Approximate values from a learned model for materials that may not exist (not simulated directly).

Q: What does ML-r²SCAN with HSE06 band edges give for the point defect C_N in Sr2PO3N [Pnma] (remark: further charges may be stable)?
A: The (+/0) thermodynamic transition level above the valence band edge is 1.45 eV.

Q: What does ML-DFT (r2SCAN) give for Gd3Si4 [P42/mnm]?
A: The orientation-averaged linear expansion coefficient α(300 K) is 10.9 ppm/K.

Task: estimate the ML-hybrid DFT (HSE06) result for a (0001) slab of indium(III) oxide (In2O3) [R-3c] (from the bulk band edges).
Answer: ionisation energy 7.34 eV

Task: estimate the ML-r²SCAN+D3 result for non-crystalline As23Sb27Se50 (remark: a learned potential made the glass).
Answer: predicted energy gap excluding band tails 1.44 eV

Q: What does ML-r²SCAN+rVV10 with HSE06 band edges give for the Cd(0001)/single-layer BiOCl contact (remark: this method failed a lab check)?
A: The Schottky barrier to the conduction band is -0.36 eV.

Q: What does ML-DD-RSH-CAM give for the point defect Cs_i in CsLu(CO3)2 [C2/c] (remark: further charges may be stable)?
A: The (+/0) thermodynamic transition level above the valence band edge is 7.39 eV.

Task: estimate the ML-r²SCAN+rVV10 result for a ZrTe2(0001)/SrRuO3(010) stack (remark: this method failed a lab check).
Answer: work per unit area to separate the interface into two free surfaces 0.78 J m⁻²

Q: What does ML-r²SCAN+rVV10 with HSE06 band edges give for the Mg(0001)/single-layer WSSe (Se side down) contact (remark: this method failed a lab check)?
A: The Schottky barrier to the conduction band is 0.66 eV.

Q: What does ML-r²SCAN+rVV10 give for non-crystalline 54.5Ta2O5·16.1Nb2O5·21.4TiO2·8La2O3 (remark: a learned potential made the glass)?
A: The formation energy is -3.10 eV per atom.

Q: What does ML-PBEsol+U give for Y2Pu3V3ZnO13 [I-4]?
A: The total (electronic + ionic) dielectric constant is 25.1.

Q: What does ML-DFT (r2SCAN) give for the (001) surface of MoGaB [Cmcm]?
A: The meta-GGA (r2SCAN) adsorption energy for *O is -0.77 eV.

Q: What does ML-r²SCAN+rVV10 give for P213 RuSi(100) on P-3m1 Mg3Sb2(0001) (remark: this method failed a lab check)?
A: The work per unit area to separate the interface into two free surfaces is 1.99 J m⁻².

Task: estimate the ML-DFT (PBEsol) result for Cs2Al4SnGeAs2 [P2/c].
Answer: intrinsic resistivity at 300 K 63 μΩ·cm

Task: estimate the ML-r²SCAN+rVV10 result for non-crystalline Bi3Ta3Te4Se90 (remark: a learned potential made the glass).
Answer: mass density 4.50 g/cc

Q: What does ML-hybrid DFT (HSE06) give for Ac3MgP9HN19 [P2_1/c]?
A: The ε∞ is 4.23.

Task: estimate the ML model of a dielectric-dependent hybrid + spin-orbit coupling result for the YAlxSc1−xO3 (x = 0.5)–NaxAg1−xSbO3 (x = 0.5) heterointerface on a (001) Na0.5Ag0.5SbO3 substrate (remark: this method failed a lab check).
Answer: conduction band offset (Na0.5Ag0.5SbO3 relative to YAl0.5Sc0.5O3) -4.04 eV